A fitted model's guesses (not calculations).

Task: estimate the ML-r2SCAN+rVV10 result for ScSn2Bi3 (No. 164).
Answer: rms Fermi velocity ⟨v_F²⟩^(1/2) 7.90 ×10⁵ m/s